Learned estimates of DFT results for known or invented materials.

[ML-r2SCAN with HSE06's shift] amorphous (Ta2O5)0.449(TiO2)0.493(SiO2)0.058 (remark: a learned potential made the glass; this method failed a lab check): predicted optical band gap (Tauc) = 4.35 eV
[ML-r2SCAN] Mg3Hg6Se8S [P-43m]: static dielectric constant κ = 16.7
[ML-r2SCAN] Ti4Zr6Hg3Sb3 [Pm]: B0 = 112 GPa
[ML-r2SCAN] La2Rh(1 0 1) surface [Pnma]: vacuum work function = 2.65 eV
[ML-r2SCAN] Ni4Pt5Zn [Pmma]: bare plasma frequency ωpl = 5.18 eV
[ML-r2SCAN] PdAuZn(0 1 0) surface [Cm]: vacuum work function = 4.77 eV
[ML-r2SCAN+rVV10] C11H12O2(-1 1 1) surface [P-1]: ionization potential = 5.42 eV
[ML-HSE06 + spin-orbit coupling] interface of AlxGa1−xN (x = 0.125) with In0.25Al0.125Ga0.625N, strained to GaN (10−10) (remark: this method failed a lab check): conduction band offset of the second layer with respect to the first layer = -0.59 eV